Estimated by a model fitted to DFT

Formula; Symmetry; System; Theory; Remark; Result
wurtzite GaN; P63mc; As on N's site next to Y on Ga's site; ML-HSE06; shallow levels aren't counted; transition level above valence band (+4/+2) 0.02 eV
sapphire (aluminium oxide); -; substitutional carbon impurity at the aluminum site complexed with a substitutional lithium impurity at the aluminum site; ML-HSE06; shallow levels aren't counted; transition level above valence band (+1/0) 1.21 eV
monoclinic HfO2; P21/c; La on Hf's site next to Si on O's site; ML-HSE06; shallow levels aren't counted; transition level above valence band (+3/+1) 2.87 eV
wurtzite aluminium nitride; -; substitutional calcium impurity at the aluminum site complexed with a substitutional iron impurity at the aluminum site; ML-HSE06; shallow levels aren't counted; transition level above valence band (-1/-2) 3.98 eV
quartz (silicon dioxide); P3221, No. 154; fluorine interstitial complexed with a sodium interstitial; ML-predicted HSE06; shallow levels aren't counted; transition level above valence band (+1/0) 0.89 eV
h-boron nitride; -; substitutional carbon impurity at the nitrogen site complexed with a substitutional antimony impurity at the boron site; ML-HSE06; shallow levels aren't counted; transition level above valence band (+2/+1) 0.07 eV
rhombohedral lanthanum aluminum oxide; R-3c, No. 167; substitutional nickel impurity at the lanthanum site complexed with a substitutional strontium impurity at the aluminum site; estimated HSE06; shallow levels aren't counted; transition level above valence band (-3/-4) 4.94 eV
HfZrO4; Pc; Y on Hf's site next to interstitial O, an ordered alloy; ML-predicted HSE06; shallow levels aren't counted; transition level above valence band (+1/-1) 1.16 eV